MgMoN2(0001) (P63/mmc)/LaRhO3(110) (Pnma)
functional: ML-r²SCAN+rVV10
shortest nearest-neighbour distance across the interface: 1.9 Å

HfB12(110) (Fm-3m)/CuInSe2(103) (I-42d)
functional: ML-r²SCAN+rVV10
shortest nearest-neighbour distance across the interface: 2.0 Å

Ga2O3(10-11) (R-3c)/Ba2ZrO4(001) (I4/mmm)
functional: ML-r²SCAN+rVV10
shortest nearest-neighbour distance across the interface: 1.8 Å

Fm-3m Ag(110) on P21/c NdCuS2(110)
functional: ML-r²SCAN+rVV10
shortest nearest-neighbour distance across the interface: 2.5 Å

P4/mmm NbRu(101) on Fm-3m K2S(111)
functional: ML-r²SCAN+rVV10
shortest nearest-neighbour distance across the interface: 2.5 Å

AlGaN2(100) (Pmc21) [wurtzite (11-20)]/PbClF(001) (P4/nmm)
functional: ML-r²SCAN+rVV10
shortest nearest-neighbour distance across the interface: 2.3 Å

P63/mmc Ti2GaN(0001) on Pa-3 MgSe2(100)
functional: ML-r²SCAN+rVV10
shortest nearest-neighbour distance across the interface: 2.5 Å

TiGe2(001) (Fddd)/CaSnF6(11-20) (R-3), fit 2
functional: ML-r²SCAN+rVV10
shortest nearest-neighbour distance across the interface: 2.0 Å

CuAl(10-1) (C2/m)/MoSe2(0001) (P63/mmc)
functional: ML-r²SCAN+rVV10
shortest nearest-neighbour distance across the interface: 2.4 Å

CsPbBr3(100) (Pm-3m)/KNdTe2(10-11) (R-3m), fit 2
functional: ML-r²SCAN+rVV10
shortest nearest-neighbour distance across the interface: 3.0 Å

Na(110) (Im-3m)/Au(100) (Fm-3m)
functional: ML-r²SCAN+rVV10
shortest nearest-neighbour distance across the interface: 2.9 Å

Ni3Sn4(20-1) (C2/m)/In4Te3(010) (Pnnm)
functional: ML-r²SCAN+rVV10
shortest nearest-neighbour distance across the interface: 2.5 Å

Mg2NF(001) (I41/amd)/Ba2MgWO6(110) (Fm-3m), fit 2
functional: ML-r²SCAN+rVV10
shortest nearest-neighbour distance across the interface: 2.0 Å

Fm-3m PbTe(100) on P42/ncm AuI(001)
functional: ML-r²SCAN+rVV10
shortest nearest-neighbour distance across the interface: 3.7 Å

Mo(110) (Im-3m)/NbAs2(10-1) (C2/m)
functional: ML-r²SCAN+rVV10
shortest nearest-neighbour distance across the interface: 2.4 Å

P42/mnm TaO2(100) on P4mm PbTiO3(100)
functional: ML-r²SCAN+rVV10
shortest nearest-neighbour distance across the interface: 1.9 Å

Pnma HfSi(210) on I4/mmm Nd2O2Te(103)
functional: ML-r²SCAN+rVV10
shortest nearest-neighbour distance across the interface: 1.9 Å

Pt2Si(112) (I4/mmm)/Ti6Ge5(011) (Ibam)
functional: ML-r²SCAN+rVV10
shortest nearest-neighbour distance across the interface: 2.4 Å

Na2S(110) (Fm-3m)/SrNb2O6(010) (P21/c)
functional: ML-r²SCAN+rVV10
shortest nearest-neighbour distance across the interface: 2.2 Å

Ag2ZnSnS4(001) (I-42m)/Ta2Se(001) (P4/nmm)
functional: ML-r²SCAN+rVV10
shortest nearest-neighbour distance across the interface: 2.8 Å

Cmc21 SrBi2Ta2O9(100) on F-43m ZnS(110), fit 2
functional: ML-r²SCAN+rVV10
shortest nearest-neighbour distance across the interface: 2.0 Å

Ca(111) (Fm-3m)/TeO2(110) (P41212)
functional: ML-r²SCAN+rVV10
shortest nearest-neighbour distance across the interface: 2.1 Å

P42/mnm RuO2(101) on I-42d ZnSiAs2(101)
functional: ML-r²SCAN+rVV10
shortest nearest-neighbour distance across the interface: 1.9 Å

HgCdTe2(100) (P-4m2) [zincblende (110)]/Ag3PSe4(010) (Pmn21)
functional: ML-r²SCAN+rVV10
shortest nearest-neighbour distance across the interface: 2.8 Å